Estimated by a model fitted to DFT

| crystal | symmetry | system | theory | result |
|---|---|---|---|---|
| HfO2 | Pca21 | interstitial Be atom next to Sc occupying one Hf site | ML-estimated HSE06 | complex binding energy, Sc_Hf(-1) + Be_i(-2) → Sc_Hf–Be_i(-3) -0.05 eV |
| zinc-blende GaAs | - | Te occupying one As site paired with the Cu_i defect at nearest-neighbour distance | ML-estimated HSE06 | binding energy (positive if they attract) (Te_As(+1) + Cu_i(-1) → Te_As–Cu_i(0)) 0.54 eV |
| beta-Ga2O3 | C2/m | In_Ga-Y_Ga pair | surrogate HSE06 | Fermi-level-dependent binding energy at the host's own trapped hole's level -0.02 eV |
| monoclinic ZrO2 | P21/c | As on O's site next to Ge on Zr's site | ML-predicted HSE06 | neutral complex dissociation energy 1.51 eV |
| wurtzite ZnO | - | Nb at a site normally held by Zn paired with Na at a site normally held by Zn at nearest-neighbour distance | ML-HSE06 | binding energy for all-neutral constituents 3.11 eV |
| zinc-blende CdTe | - | N substituting for Te beside Br in place of one Te atom | surrogate HSE06 | complex binding energy, Br_Te(+1) + N_Te(-1) → Br_Te–N_Te(0) 0.38 eV |
| Hf0.5Zr0.5O2 in hafnia's polar orthorhombic form, with Hf and Zr in alternate (001) planes | - | Ba on Zr's site next to Y on Hf's site | ML-predicted HSE06 | fixed-charge binding energy for Ba_Zr(-2) + Y_Hf(-1) → Ba_Zr–Y_Hf(-3) -0.19 eV |
| alpha-GaN | - | nearest-neighbor pair of a Na atom occupying a Ga site and Lu in place of one Ga atom | estimated HSE06 | defect-pair binding energy for Lu_Ga(0) + Na_Ga(0) → Lu_Ga–Na_Ga(0) 0.15 eV |
| zinc-blende SiGe | F-43m | Se on Ge's site next to W on Si's site, an ordered alloy | ML-estimated HSE06 | complex binding energy for total charge 0 1.24 eV |
| 3C-SiC | - | As on C's site next to Sc on C's site | ML-HSE06 | binding energy for E_F pinned at mid-gap 0.24 eV |
| wurtzite AlN | - | complex of the Si_N substitutional defect and the Y_Al substitutional defect at nearest-neighbour separation | ML-estimated HSE06 | binding energy (attraction positive) for Si_N(+5) + Y_Al(0) → Si_N–Y_Al(+5) 1.36 eV |
| bulk 2H-MoS2 | - | Si_Mo-Ti_Mo pair | ML-HSE06 | charge-neutral pair binding energy 0.22 eV |
| rutile TiO2 | - | substitutional P on the O site immediately neighbouring a vacancy on the O sublattice | ML-HSE06 | binding energy (Fermi level at mid-gap) 0.29 eV |
| θ-Al2O3 | - | extra, interstitial Co atom next to interstitial H | ML-estimated HSE06 | binding energy with pair and constituents neutral 3.38 eV |
| Ge-I | - | complex of substitutional N on the Ge sublattice and a Co interstitial | ML-predicted HSE06 | energy lowering upon pairing, N_Ge(-1) + Co_i(+1) → N_Ge–Co_i(0) 1.14 eV |
| zinc-blende GaP | F-43m | complex of tin substituting for gallium and tungsten replacing a gallium atom | ML-predicted HSE06 | binding energy of the pair in charge state 0 0.38 eV |